Y₄₀Sb₁₅Te₂₀Se₂S₃ (R3̄m, rhombohedral) was studied in ML-r²SCAN+rVV10, where its plasma frequency equals 2.5 eV.
A dilute Rh solute in Al (Im3̄m, cubic) was studied in ML-DFT (r2SCAN), where its enthalpy of dissolution of the solute from its elemental form equals -2.3 eV.